Surrogate-model predictions for materials that may not exist:

Crystal	Space group	System	Theory	Result
K3AgPb2O6	#12	temperature: 300	ML-r²SCAN	mean lattice thermal conductivity with one isotope of each element at 300 K by the Boltzmann equation in r2SCAN 2.37 W/(m K)
YScO2(O2)	#8	at 300 K	ML-r²SCAN	isotopically pure lattice thermal conductivity 12.3 W/(m K)
MgGa2GeN4	#7	-	ML-r²SCAN	mean lattice thermal conductivity with one isotope of each element at 300 K by the Boltzmann equation in r2SCAN 93 W/(m K)
Cd2SiS3O3	#60	temperature: 300	ML-r2SCAN+rVV10	mean lattice thermal conductivity with one isotope of each element at 300 K by the Boltzmann equation in r2SCAN 1.30 W/(m K)